Estimates, from a fitted model

For each compound: ML-estimated melting point T_m [K]; ML-estimated Debye temperature Θ_D [K]
SmNb₂: 1600 170
Ni₀.₇₂Al₀.₂₈: 1500 460
Lu₅P₂Au₂: 1800 230
C₂SeO₃F₄: 360 210
Y2Ag17 [R-3m]: 1200 220
Pd(NO₃)₂ (palladium(II) nitrate): 530 240
Ba2Sn: 1300 140
LiSn₄Bi₂Te₂Ru₄: 1300 240
Er₂₆Ru₈Ge₉: 1600 230
RbBaF3: 1300 240
Li₂Ga₄Te₆Se: 990 200
CsBaF₃: 1300 220
Mg₃Se: 1300 330
AgNH2: 500 220
WSI₄: 620 120
SmGd₆SiTe₂S₂: 1900 220